Ni2Si on H-terminated diamond(111) by ML-r²SCAN with HSE06 band edges (remark: this method failed a lab check) -> electron barrier 4.82 eV
BaMg2Si [P4/nmm] by ML-DFT (r2SCAN) -> resistivity at 300 K 51 μΩ cm
K4BeSn3H12 [P-1] by ML-DFT (r2SCAN) -> predicted band gap 2.65 eV
Sb2AsS2 in bilayer form by ML-r²SCAN+rVV10 (remark: this method failed a lab check) -> work of separation 0.388 J/m²
Rb2ScBiS4 [P2/m] by ML-r²SCAN+rVV10 -> energy of formation -1.47 eV per atom
BaSnVN3 [P2_1/c], neutral vacancy on the N sublattice (v_{N}), N-rich growth conditions by ML-DFT (r2SCAN) -> defect formation energy 2.33 eV
KMgP [P4/nmm], Si at the P position (Si_{P}) by an ML model of the study of a defect (r²SCAN, against HSE06's band edges, with one trapped carrier's self-interaction removed) (remark: further charges may be stable) -> defect's formation energy in mid-gap, under the growth that favours it 0.89 eV
Cu2HfAl [Fm-3m], interstitial Cu diffusion, path: the easiest by ML-r²SCAN on a learned potential's paths -> migration barrier 0.05 eV
Bi3Ge5PoO15(BO3) [P1] by ML-DFT (r2SCAN) -> mean electron mass 1.89 electron masses
Fr2Cs2ZnCdSi2Te8 [P2_1/c] by ML-r²SCANh -> static permittivity 8.9
Se-Ga-Ge glass (19 at.% Ga and 6 at.% Ge, balance Se) by ML-r²SCAN+D3 (remark: a learned potential made the glass) -> predicted gap without tail states 1.40 eV
Sr16Ti12Si39 [P1] by ML-hybrid DFT (HSE06) -> predicted band gap 0.00 eV
V4Cu8Ni3O24 [Ama2] by ML-r²SCAN+rVV10 -> energy of formation -1.39 eV per atom
ordered Ge0.75Si0.25S2 [P-4m2] by ML-hybrid DFT (HSE06) -> predicted band gap 2.11 eV
PbHf0.75Ti0.25O3/K0.5Ag0.5NbO3 on NdScO3(001) by an ML model of a dielectric-dependent hybrid + spin-orbit coupling (remark: this method failed a lab check) -> hole barrier from the first layer into the second 0.53 eV
Ba3Al2Ga6Au2N12 [P-1] by ML-DFT (r2SCAN) -> predicted band gap 1.12 eV
V4N3 [R-3m], (10-14) face by ML-DFT (r2SCAN) -> work function 3.53 eV
Rb3Na3Ca4U2Te12 [P6_3mc] by ML-DFT (r2SCAN) -> predicted band gap 0.52 eV
Sr2TiO4 [Pnma], Nb at the Ti position (Nb_{Ti}) by ML-DD-RSH-CAM (remark: further charges may be stable) -> transition level above valence band (+1/0) 6.05 eV
SrAg3Cr8F48 [P-1] by ML-r²SCAN+U+rVV10 -> shear modulus 10.7 GPa
Na5WSbSe8 [I-4m2], (116) surface by ML-r²SCAN+rVV10 -> surface energy 0.31 J/m²
Rb4NaNb3S10 [P2_1/m] by ML-r²SCAN+rVV10 -> shear modulus 9.2 GPa
Rb6SnBr14 [Pmna] by ML-r²SCAN+rVV10 -> mean electron mass 2.51 electron masses
Sc2PdAg [P4/mmm] by ML-DFT (r2SCAN) -> predicted band gap 0.00 eV
KMg3Bi12PS23 [P-1] by ML-r²SCAN and r²SCAN+rVV10 -> electronic permittivity 8.8
CsKAl2Cl8 [R-3], (11-20) face by ML-r²SCAN+rVV10 -> surface energy 0.14 J/m²
As-Sb-Ga-Ge glass (29 at.% Sb, 17 at.% Ga and 6 at.% Ge, balance As) by ML-r²SCAN+D3 (remark: a learned potential made the glass) -> predicted gap without tail states 1.32 eV
largely disordered IrNi/HfO2 by ML-DFT (r2SCAN) (remark: a learned potential made the glass) -> unrelaxed work of separation 1.84 J/m²
CsI2F [P4/mmm] by ML-r²SCAN+rVV10 -> predicted band gap 1.40 eV
AcMnAsO6 [P6_3mc], T = 300 K by ML-r²SCAN+U -> isotopically pure lattice thermal conductivity 10.3 W/(m K)
KTaO3/SrSn0.5Ti0.5O3 heterojunction grown on BiSc0.5In0.5O3(001) by an ML model of a dielectric-dependent hybrid + spin-orbit coupling (remark: this method failed a lab check) -> electron barrier from the first layer into the second 1.09 eV
carbon in palladium at 600 K by ML-DFT (r2SCAN) -> free energy of segregation to grain boundaries -0.25 eV